Estimated by a model fitted to DFT

| Crystal | Space group | System | Theory | Result |
|---|---|---|---|---|
| diamond cubic Si | Fd-3m | 1NN complex of P on the Si sublattice with a single Na interstitial | ML-predicted HSE06 | neutral complex dissociation energy 0.07 eV |
| litharge-type SnO | - | nearest-neighbor pair of Li substituting for Sn and substitutional In on the Sn sublattice | ML-estimated HSE06 | binding energy of the neutral pair 0.18 eV |
| sinoite (Si2N2O) | - | complex of substitutional P on the O site and substitutional Li on the Si site at nearest-neighbour separation | ML-estimated HSE06 | binding energy (positive if they attract) (Li_Si(0) + P_O(0) → Li_Si–P_O(0)) 4.26 eV |
| ferroelectric orthorhombic HfO2 | - | vacancy on the O sublattice directly beside N on the O sublattice | surrogate HSE06 | E_B (neutral) 2.37 eV |
| bixbyite In2O3 | - | one K atom in an interstitial position as a nearest neighbour of F occupying one O site | ML-estimated HSE06 | pair binding energy at total charge +2 -0.3 eV |
| 4H-SiC | - | nearest-neighbor pair of fluorine at a carbon site and boron on the carbon site | surrogate HSE06 | binding energy (positive if they attract) (B_C(-1) + F_C(+3) → B_C–F_C(+2)) 1.59 eV |
| InGaZnO4 | P2/m | Y on Zn's site next to Zn on Ga's site, an ordered alloy | ML-HSE06 | binding energy (attraction positive) for Y_Zn(+1) + Zn_Ga(-1) → Y_Zn–Zn_Ga(0) 0.44 eV |
| HfSiO4 | I41/amd | nearest-neighbor pair of Ni replacing a Si atom and Cu at a Hf site | ML-estimated HSE06 | association energy for Cu_Hf(-1) + Ni_Si(0) → Cu_Hf–Ni_Si(-1) 1.11 eV |
| alpha-GaN | - | Cl on N's site next to S on N's site | estimated HSE06 | defect-pair binding energy for Cl_N(+2) + S_N(+1) → Cl_N–S_N(+3) -0.86 eV |
| 2H-MoS2 | - | Re_Mo-W_Mo complex | ML-predicted HSE06 | defect-pair binding energy for Re_Mo(+1) + W_Mo(0) → Re_Mo–W_Mo(+1) -0.19 eV |
| α-Al2O3 | - | Ag on Al's site next to Ge on Al's site | estimated HSE06 | pair binding energy at total charge -3 -0.49 eV |
| zinc-blende GaP | - | F on P's site next to Zn on Ga's site | estimated HSE06 | defect-pair binding energy for F_P(0) + Zn_Ga(-1) → F_P–Zn_Ga(-1) 0.45 eV |
| SiGe, ordered as zinc blende (the real alloy is random) | - | single P atom replacing Ge paired with the Au-on-Ge substitution at nearest-neighbour distance | ML-predicted HSE06 | complex binding energy, Au_Ge(-2) + P_Ge(+1) → Au_Ge–P_Ge(-1) 0.74 eV |
| CuAu-I ordered InGaAs2 | P-4m2 | nickel interstitial beside a germanium atom occupying an indium site, an ordered alloy | ML-predicted HSE06 | binding energy (attraction positive) for Ge_In(+1) + Ni_i(0) → Ge_In–Ni_i(+1) 0.11 eV |
| alpha-quartz SiO2 | P3221 | first-neighbour pair formed by one Hf atom in place of a host Si atom and the Te-on-O substitution | estimated HSE06 | binding energy of the +1 complex 1.07 eV |
| sphalerite-type CdTe | - | substitutional Mg on the Cd sublattice next to Na on the Cd site | ML-predicted HSE06 | Fermi-level-dependent binding energy at mid-gap 0.03 eV |
| h-BN | P63/mmc | nearest-neighbor pair of a Cr interstitial and Al substituting for B | estimated HSE06 | binding energy (positive if they attract) (Al_B(0) + Cr_i(+1) → Al_B–Cr_i(+1)) 0.79 eV |
| wurtzite AlN | - | nearest-neighbour configuration of an interstitial K atom and Sb on the Al sublattice | ML-estimated HSE06 | binding energy (positive if they attract) (Sb_Al(0) + K_i(+1) → Sb_Al–K_i(+1)) 0.4 eV |
| quartz-type GeO2 | - | Mn interstitial with F at a site normally held by O as its nearest neighbour | surrogate HSE06 | binding energy (positive if they attract) (Fermi level at the conduction band's bottom) 0.67 eV |
| zinc-blende InP | F-43m | Sc_In-V_P complex | surrogate HSE06 | binding energy associated with Sc_In(0) + v_P(-1) → Sc_In–v_P(-1) 0.1 eV |
| C (carbon) | Fd-3m | complex formed by interstitial vanadium and interstitial F | ML-predicted HSE06 | complex binding energy (positive = bound) for (F_i–vanadium_i)^{×} formed from F_i′ + vanadium_i^{•} 2.06 eV |
| monoclinic ZrO2 | - | In_Zr substitution paired with a H_i interstitial | surrogate HSE06 | binding energy (attraction positive) for In_Zr(-1) + H_i(+1) → In_Zr–H_i(0) 0.46 eV |
| Hf0.5Zr0.5O2 in hafnia's polar orthorhombic form, with Hf and Zr in alternate (001) planes | - | P_Hf substitutional defect as a nearest neighbour of a single Ca atom replacing Hf | surrogate HSE06 | neutral complex dissociation energy 3.98 eV |
| cubic Y2O3 | Ia-3 | Sr_Y-H_i complex | ML-HSE06 | neutral-state association energy 5.03 eV |
| hexagonal La2O3 | - | complex of an Y_La substitution and a N_i interstitial | ML-HSE06 | energy released by the reaction Y_La(0) + N_i(+3) → Y_La–N_i(+3) 0.58 eV |
| zinc-blende ZnSe | - | complex of one Mo atom in place of a host Zn atom and the B_Zn substitutional defect at nearest-neighbour separation | ML-HSE06 | binding energy for B_Zn(+1) + Mo_Zn(0) → B_Zn–Mo_Zn(+1) 0.26 eV |
| rock-salt MgO | - | nearest-neighbor pair of substitutional In on the Mg sublattice and Cl on the O site | estimated HSE06 | energy gain upon Cl_O(+1) + In_Mg(0) → Cl_O–In_Mg(+1) 0.15 eV |
| tetragonal SrTiO3 | - | C_i-N_i complex | ML-HSE06 | binding energy for E_F pinned at the host's own trapped hole's level -0.09 eV |
| zinc-blende AlAs | - | first-neighbour pair formed by Ti at a site normally held by Al and substitutional P on the Al site | ML-HSE06 | binding energy, neutral complex from neutral partners 0.34 eV |
| monoclinic Ga2O3 | - | complex of Nb in place of one Ga atom and an extra, interstitial K atom | ML-estimated HSE06 | binding energy associated with Nb_Ga(0) + K_i(+1) → Nb_Ga–K_i(+1) 0.11 eV |
| diamond-cubic Ge | - | Nb substituting for Ge paired with Si on the Ge site | surrogate HSE06 | binding energy of the pair in charge state +1 -0.01 eV |
| zinc-blende GaAs | - | Ge at a Ga site beside a Ca atom occupying a Ga site | ML-HSE06 | charge-neutral pair binding energy 1.67 eV |